Estimates, from a fitted model

# ML-estimated Debye temperature [kelvin]; ML-estimated total thermal conductivity [W m⁻¹ K⁻¹]; ML-estimated Vickers hardness [GPa]; ML-estimated formation enthalpy per atom [eV per atom]; ML-estimated Young's modulus [GPa]
AlFeAu<sub>2</sub>: 211 17.9 2.65 -0.22 105
Al<sub>2</sub>CoF<sub>8</sub>: 547 3.70 5.6 -3.40 120
NdCuIn3: 239 31.4 2.25 -0.45 85
Nb<sub>2</sub>IrC: 377 17.9 9.5 -0.60 324
LaFeGe (P6/mmm): 258 2.59 6.2 -0.58 89
TiNb2Co (Im-3m): 332 27.5 5.9 -0.16 157
Mg<sub>2</sub>P<sub>0.684</sub>In<sub>0.036</sub>Ir<sub>5</sub>B<sub>2</sub>: 341 32.0 13.1 -0.52 272
BaCrFeCoNi (#225): 230 4.68 3.40 0.03 80
BaSe2As2: 190 0.82 1.39 -1.00 39.3
HoAu<sub>3</sub>Ga<sub>7</sub>: 243 18.5 3.93 -0.37 105
Dy<sub>26</sub>Fe<sub>8</sub>In<sub>9</sub>: 215 1.03 3.46 -0.37 79
ZrAs<sub>1.2</sub>Sb<sub>0.2</sub>Se<sub>0.5</sub>: 342 3.01 4.69 -1.11 147
Hf<sub>0.1</sub>Mo<sub>0.9</sub>: 404 77 4.93 -0.06 298
Mn<sub>3</sub>IrGa (#198): 388 9.8 6.5 -0.27 194
HAu<sub>2</sub>: 170 71 1.73 0.16 63
Te<sub>4</sub>Bi<sub>2</sub>O<sub>15</sub>: 384 3.35 6.8 -1.14 162
Au<sub>0.4</sub>Pd<sub>0.6</sub>Te<sub>2</sub> (#164): 188 12.3 1.53 -0.21 66
Co<sub>2</sub>Ru: 492 56 2.74 0.06 304
PtSb<sub>1.61</sub>Sn<sub>0.39</sub>: 253 3.40 5.9 -0.50 138
Br<sub>6</sub>PdRbTl<sub>3</sub>: 111 0.335 0.64 -0.97 18.1
NbOs<sub>3</sub>: 389 50 6.6 -0.16 456
H<sub>4</sub>Ti<sub>5</sub>O<sub>12</sub>: 573 3.97 6.4 -2.63 141
Ca<sub>0.9</sub>Pd<sub>0.1</sub>C<sub>2</sub>: 351 12.4 3.85 -0.14 64
Al<sub>8</sub>Sr<sub>3</sub>: 363 19.9 3.86 -0.26 82